Values estimated by a neural network for real and hypothetical materials (not simulated directly).

- La₂Fe₄Pt₆AuN₄ (No. 83): ML-r2SCAN plasma frequency 2.22 eV
- Ca₂MgAg (No. 40): ML-r2SCAN plasma frequency 4.15 eV
- Tb₃Li₂Ga₃ (No. 63): ML-r2SCAN plasma energy in r2SCAN 2.37 eV
- CsAg2 (P6/mmm): ML-r2SCAN plasma frequency 4.31 eV
- Mg2CoIrP2 (Ibam): ML-r2SCAN plasma frequency 2.39 eV
- TiNb₄V₃Au₈ (No. 115): ML-r2SCAN plasma frequency 3.00 eV
- Sr₄Ag₇As₈Pd₁₄ (No. 47): ML-r2SCAN plasma frequency 3.14 eV
- W₂TaGe₆ (No. 191): ML-r2SCAN plasma frequency 3.80 eV
- YRhIrBa (No. 216): ML-r2SCAN plasma frequency 5.05 eV
- Sr₂Ca₄AlZn₂Ga₆ (No. 12): ML-r2SCAN plasma frequency 2.97 eV
- Ag₅Al (No. 11): ML-r2SCAN plasma frequency 7.24 eV
- La2Fe3IrGe4 (P-4m2): ML-r2SCAN plasma frequency 1.66 eV